Surrogate-model predictions

ML-predicted r2SCAN+rVV10 predicts that TiSi2(001) [Cmcm] grown on orthorhombic YSi(010) has a work per unit area to separate the interface into two free surfaces of 1.9 J/m2.
ML-predicted r2SCAN+rVV10 predicts that Im-3m Cs(110) on Pnma Co2Si(001) has a work per unit area to separate the interface into two free surfaces of 1.1 J/m2.
ML-predicted r2SCAN+rVV10 predicts that a film of Zn(0001) on CaO(110) (remark: this method failed a lab check: a work of adhesion's change between two substrates) has a reversible work per unit area to separate the interface into two free surfaces of 1.3 J/m2.
ML-predicted r2SCAN+rVV10 predicts that cubic KHgF3(110) grown on trigonal SrMg2N2(0001) has a work per unit area to separate the interface into two free surfaces of 1.8 J/m2.
ML-predicted r2SCAN+rVV10 gives bcc Ta(110) grown on cubic LaH2(111) a work per unit area to separate the interface into two free surfaces of 2.2 J/m2.
ML-predicted r2SCAN+rVV10 gives rhombohedral B13C2(01-12) grown on perovskite GdScO3(100) (remark: this method failed a lab check: work of separation) a work per unit area to separate the interface into two free surfaces of 2.8 J/m2.
ML-predicted r2SCAN+rVV10 gives Fm-3m NbN(100) on Fd-3m Bi2Ru2O7(100) a work per unit area to separate the interface into two free surfaces of 2.6 J/m2.
ML-predicted r2SCAN+rVV10 gives CsCl-type NdHg(111) grown on cubic VH2(111) a work per unit area to separate the interface into two free surfaces of 2 J/m2.
ML-predicted r2SCAN+rVV10 gives a film of Pt(001) on ThO2(111) (remark: this method failed a lab check: a work of adhesion's change between two substrates) a reversible work per unit area to separate the interface into two free surfaces of 1.5 J/m2.
ML-predicted r2SCAN+rVV10 gives a film of TiAl(101) on baddeleyite-structured ZrO2(−111) (remark: this method failed a lab check: a work of adhesion's change between two substrates) a reversible work per unit area to separate the interface into two free surfaces of 1.6 J/m2.
ML-predicted r2SCAN+rVV10 gives Fm-3m NbN(100) on Cmcm Hf3AlN(010) a work per unit area to separate the interface into two free surfaces of 3.3 J/m2.
ML-predicted r2SCAN+rVV10 predicts that tetragonal W2B(211) grown on cubic VN(100) has a work per unit area to separate the interface into two free surfaces of 2.9 J/m2.
ML-predicted r2SCAN+rVV10 gives cubic ZrRh3(100) grown on rhombohedral Ti5Al2C3(0001) a work per unit area to separate the interface into two free surfaces of 5.8 J/m2.
ML-predicted r2SCAN+rVV10 gives hexagonal YGa2(10-11) grown on cubic LaSe(100) a work per unit area to separate the interface into two free surfaces of 1.2 J/m2.
ML-predicted r2SCAN+rVV10 predicts that a film of V(110) on Ti-terminated TiB2(0001) (remark: this method has passed no lab check, and failed one on pairs that react) has a reversible work per unit area to separate the interface into two free surfaces of 4.9 J/m2.
ML-predicted r2SCAN+rVV10 predicts that tetragonal ZrSiS(001) grown on cubic Na2Se(111) (remark: this method failed a lab check: work of separation) has a work per unit area to separate the interface into two free surfaces of 0.3 J/m2.
ML-predicted r2SCAN+rVV10 gives WC-type MoP(10-10) grown on cubic LaTe(100) a work per unit area to separate the interface into two free surfaces of 2.5 J/m2.
ML-predicted r2SCAN+rVV10 predicts that hexagonal Zr5Si3(0001) grown on MAX-phase Ti2GaN(0001) has a work per unit area to separate the interface into two free surfaces of 4.3 J/m2.
ML-predicted r2SCAN+rVV10 gives hexagonal TiSe(10-10) grown on orthorhombic ZrPtGe(001) a work per unit area to separate the interface into two free surfaces of 1.7 J/m2.
ML-predicted r2SCAN+rVV10 gives cubic Fe(110) grown on tetragonal TeO2(100) (remark: this method failed a lab check: work of separation) a work per unit area to separate the interface into two free surfaces of 1.5 J/m2.
ML-predicted r2SCAN+rVV10 gives Ni(001) on LaInO3(001) (orthorhombic perovskite structure) (remark: this method failed a lab check: a work of adhesion's change between two substrates) a reversible work per unit area to separate the interface into two free surfaces of 2.1 J/m2.
ML-predicted r2SCAN+rVV10 gives I41/amd Mo2N(101) on Pm-3m RbAu(110) (remark: this method failed a lab check: work of separation) a work per unit area to separate the interface into two free surfaces of 1.6 J/m2.
ML-predicted r2SCAN+rVV10 gives a film of V(110) on PbWO4(101) (remark: this method failed a lab check: a work of adhesion's change between two substrates) a reversible work per unit area to separate the interface into two free surfaces of 2.1 J/m2.
ML-predicted r2SCAN+rVV10 gives cubic K2SiF6(110) grown on rhombohedral RbTmO2(10-11) a work per unit area to separate the interface into two free surfaces of 0.3 J/m2.